Output of a DFT surrogate (not calculations)

formula & space group & theory & E(lowest non-FM order) − E(FM) [meV per magnetic atom] \\
\hline
CuBi8Ge7O28 & No. 1 & ML-r²SCAN & 0 \\
Cr3V2Nb3Cl18F6 & No. 9 & ML-r²SCAN+U & -4 \\
NiHf7Li3Ge4 & No. 12 & ML-r²SCAN & 0 \\
CoIr2V & No. 194 & ML-r²SCAN & -17 \\